A fitted model's guesses:

With ML-r²SCAN, we obtain for the (110) B16Sb8P7N surface [I-4, tetragonal] a surface formation energy of 1.4 J m-2.
Calculations on the (110) PrRbB12 surface [Fm-3m, cubic] with ML-r²SCAN yield a surface formation energy of 2.2 J m-2.
Calculations on the (110) Al2AgLiTe4 surface [I-4, tetragonal] with ML-r²SCAN yield a surface formation energy of 0.4 J m-2.
With ML-r²SCAN, we obtain for the (11-20) MnLaSrRaSiHF4 surface [R3m, rhombohedral] a surface formation energy of 0.6 J m-2.